Approximate values from a learned model for real and hypothetical materials (not calculations):

At the ML-r²SCAN+rVV10 level, Zr(TeO3)2(100) surface (Pa-3, no. 205) shows an E_surf of 0.67 J/m2.